Predictions of a model fitted to DFT for possibly hypothetical materials (not first-principles results).

ML-r2SCAN+rVV10 run on Dy4Y2Sn3Sb14 [C2/m] finished: ε″ (interband, 5 eV) = 8.07